# Approximate values from a learned model for materials that may not exist (not calculations)

According to ML-DFT-r2SCAN, Sc/Ge site exchange in orthorhombic Sc7GeS5 (Cmcm) (charge: 0) has a total energy change on exchanging the positions of two nearby atoms of 4.62 eV.
According to ML-DFT-r2SCAN, Si/Ca site exchange in orthorhombic Ca2SiO4 (Pbcm) (charge: 0) has a total energy change on exchanging the positions of two nearby atoms of 5.70 eV.
At the ML-DFT-r2SCAN level, Zr and Sc on each other's sites in Sc4ZrN5 (Immm) (charge: 0) shows a total energy change on exchanging the positions of two nearby atoms of -0.22 eV.
According to ML-DFT-r2SCAN, Y/O site exchange in triclinic YBiAlRhO6 (P-1) (charge: 0) has a total energy change on exchanging the positions of two nearby atoms of 9.62 eV.
According to ML-DFT-r2SCAN, S and W on each other's sites in SW (Amm2) (charge: 0) has a total energy change on exchanging the positions of two nearby atoms of 6.03 eV.
According to ML-DFT-r2SCAN, Fe/Pd site exchange in monoclinic FePd2Te6 (C2/m) (charge: 0) has a total energy change on exchanging the positions of two nearby atoms of 0.27 eV.
According to ML-DFT-r2SCAN, Co and Fe on each other's sites in CoFeRh4S8 (F-43m) (charge: 0) has a total energy change on exchanging the positions of two nearby atoms of 0.09 eV.
At the ML-r2SCAN+rVV10 level, S/Cu site exchange in monoclinic Cu2FeS3 (Cc) (charge: 0) shows a total energy change on exchanging the positions of two nearby atoms of 2.65 eV.
According to ML-r2SCAN+rVV10, Bi/La site exchange in anti-Th3P4-type La4Bi3 (charge: 0) has a total energy change on exchanging the positions of two nearby atoms of 4.16 eV.
According to ML-DFT-r2SCAN, Ni/S site exchange in orthorhombic TbNi(SO4)(OH)3 (P212121) (charge: 0) has a total energy change on exchanging the positions of two nearby atoms of 4.01 eV.
At the ML-r2SCAN+U level, Mn/As site exchange in trigonal Mn2AsO6 (P321) (charge: 0) shows a total energy change on exchanging the positions of two nearby atoms of 0.19 eV.
According to ML-DFT-r2SCAN, Al/Nd site exchange in rhombohedral NdAlO3 (R-3c) (charge: 0) has a total energy change on exchanging the positions of two nearby atoms of 7.49 eV.